# Predictions of a model fitted to DFT for real and hypothetical materials

When YSe on GaP(001) is calculated with ML-DFT-r2SCAN, the interfacial energy is 0.05 J/m².
When ScZn12 on 6H-SiC(0001) is calculated with ML-DFT-r2SCAN, the interfacial energy is 1.77 J/m².